Sr₃InMn in #221 by ML-r2SCAN => interband part of Im ε(ω) at a photon energy of 2 eV 8.7